According to ML-DFT-r2SCAN, NiPt2Zn in I-4m2, tetragonal has a mean sound velocity v_m of 2.4 km s⁻¹.

According to ML-DFT-r2SCAN, ZrAl2 in P6/mmm, hexagonal has a mean sound velocity v_m of 4.9 km s⁻¹.

According to ML-DFT-r2SCAN, LaRuSi in Pnma, orthorhombic has a mean sound velocity v_m of 2.6 km s⁻¹.

At the ML-DFT-r2SCAN level, Ga3Hf3N4 in Amm2, orthorhombic shows a mean sound velocity v_m of 3.5 km s⁻¹.

At the ML-r²SCAN+rVV10 level, EuZnSiS4 in I4, tetragonal shows a mean sound velocity v_m of 2.8 km s⁻¹.

At the ML-DFT-r2SCAN level, Y3MgAu2 in P4/mmm, tetragonal shows a mean sound velocity v_m of 2.2 km s⁻¹.

At the ML-DFT-r2SCAN level, Hf3NiIr2GeAl2 in Amm2 shows a mean sound velocity v_m of 3.0 km s⁻¹.

At the ML-DFT-r2SCAN level, Ba2La6Mg2InNi in I-42m, tetragonal shows a mean sound velocity v_m of 1.7 km s⁻¹.

According to ML-DFT-r2SCAN, SrMgF6 in R-3m has a mean sound velocity v_m of 2.7 km s⁻¹.

At the ML-r²SCAN+rVV10 level, Ba2Hf in I4/mmm, tetragonal shows a mean sound velocity v_m of 1.5 km s⁻¹.

According to ML-DFT-r2SCAN, Pd3Cr in I4/mmm, tetragonal has a mean sound velocity v_m of 2.7 km s⁻¹.

According to ML-r²SCAN+rVV10, ordered Cs0.5K1.5HfCl6 in P-1, triclinic has a mean sound velocity v_m of 1.7 km s⁻¹.

According to ML-DFT-r2SCAN, Zr2CoCu3 in P4mm, tetragonal has a mean sound velocity v_m of 2.8 km s⁻¹.

According to ML-DFT-r2SCAN, Ti3CN2 in P-3m1, trigonal has a mean sound velocity v_m of 6.9 km s⁻¹.

At the ML-DFT-r2SCAN level, NaAu3Ge3 in Pmmn, orthorhombic shows a mean sound velocity v_m of 1.6 km s⁻¹.

At the ML-DFT-r2SCAN level, LuMnSn2 in P2_1/m, monoclinic shows a mean sound velocity v_m of 2.0 km s⁻¹.

At the ML-r²SCAN+U level, RbPuF5 in P-1, triclinic shows a mean sound velocity v_m of 1.9 km s⁻¹.

At the ML-DFT-r2SCAN level, Mg2PdNi in R-3, rhombohedral shows a mean sound velocity v_m of 2.8 km s⁻¹.

According to ML-DFT-r2SCAN, Al2Mo4Ru7C2 in Fd-3m has a mean sound velocity v_m of 4.4 km s⁻¹.

According to ML-DFT-r2SCAN, La12In3Ag in P4/mmm, tetragonal has a mean sound velocity v_m of 1.9 km s⁻¹.

At the ML-DFT-r2SCAN level, Y3Se2O in P-3m1, trigonal shows a mean sound velocity v_m of 3.1 km s⁻¹.

At the ML-DFT-r2SCAN level, CaMn4Cu2As4Ru6 in Pc, monoclinic shows a mean sound velocity v_m of 3.2 km s⁻¹.

According to ML-DFT-r2SCAN, Y3Mn3Al2Si in P-62m, hexagonal has a mean sound velocity v_m of 3.7 km s⁻¹.

At the ML-DFT-r2SCAN level, Ti3TaN3 in Cmcm, orthorhombic shows a mean sound velocity v_m of 4.9 km s⁻¹.

According to ML-DFT-r2SCAN, La2YAsO7 in Imma, orthorhombic has a mean sound velocity v_m of 4.1 km s⁻¹.

According to ML-DFT-r2SCAN, CaPtSiO5 in P-1, triclinic has a mean sound velocity v_m of 3.5 km s⁻¹.

At the ML-DFT-r2SCAN level, Au3Ru2 in P4/mmm, tetragonal shows a mean sound velocity v_m of 2.0 km s⁻¹.

According to ML-DFT-r2SCAN, VTa2N in P2_1/m, monoclinic has a mean sound velocity v_m of 3.3 km s⁻¹.

According to ML-DFT-r2SCAN, YRuNi11 in C2/m, monoclinic has a mean sound velocity v_m of 3.5 km s⁻¹.

According to ML-DFT-r2SCAN, YbNiGa in P-62m, hexagonal has a mean sound velocity v_m of 2.1 km s⁻¹.

According to ML-DFT-r2SCAN, Pd3AgS in Pa-3, cubic has a mean sound velocity v_m of 1.9 km s⁻¹.

According to ML-r²SCAN+rVV10, ordered Ba0.8Sr1.2La6Bi3S in C2/m, monoclinic has a mean sound velocity v_m of 2.1 km s⁻¹.